Compound, Symmetry, Functional, Elastic shear modulus [GPa]
Ca6Au2N, P21/c, ML-r2SCAN meta-GGA, 16
tetragonal H2ScAg, #123, ML-r2SCAN meta-GGA, 37
cubic MgNi3N, #221, ML-r2SCAN meta-GGA, 70
orthorhombic Y2NiSnSe6, #26, ML-r2SCAN+rVV10, 25
Lu7Fe3Si7Ni4Ge7, R32, ML-DFT (PBEsol), 78
hexagonal AlIn7Ga2Ni3Pt3, #187, ML-r2SCAN meta-GGA, 46
tetragonal ScAlRu2, #123, ML-r2SCAN meta-GGA, 80
rhombohedral Hf2NiRu3, #166, ML-r2SCAN meta-GGA, 81
orthorhombic Sc3BPd7C, #44, ML-r2SCAN meta-GGA, 51
TiInPt2Se5, P-43m, ML-r2SCAN meta-GGA, 13
MnCo10Si2Ge3, Cmcm, ML-r2SCAN meta-GGA, 88
In3V2N5, Cmc21, ML-r2SCAN meta-GGA, 50